A fitted model's guesses for known or invented materials (not first-principles results):

Compound, Space group, Case, Method, Remark, Result
HfY₂Na₂BaO₂F₁₀, I222, -, ML-r2SCAN, -, hole density-of-states effective mass 11.4 mₑ
Cs2TlTaO4, Imm2, -, ML-r2SCAN with spin–orbit coupling, -, spin-splitting parameter α of the valence band 0.1106 eV Å
Rh₄Ag₃MgY₂, P4̄m2, -, ML-r2SCAN, -, reflectivity at the dip 48.3 %
Al₈Ir₂Ti, Immm, -, ML-r2SCAN, -, lowest plasma frequency ω_p 1.91 eV
W₂SeS₃, P3m1, "Se antisite on the W site (SeW), in the growth that favours it most", ML-r2SCAN+rVV10 with HSE06 band edges, further charges may be stable, formation energy at the VBM for charge state +1 4.08 eV
Au₉Hf₂Ga, P4/mmm, -, ML-r2SCAN, -, VLT (10 nm film) 27.9 %
AlAs, F-43m, Mg on Al's site, ML-DD-RSH-CAM, further charges may be stable, (+/0) charge transition level below the CBM 2.18 eV
Li2NiO2, Cmc21, -, ML-r2SCAN+U+rVV10, -, mass density 3.92 g/cm³